Thanks — so CuHgPHO₅ (No. 62) has an ML-estimated volume per atom of 11.8 Å³, right?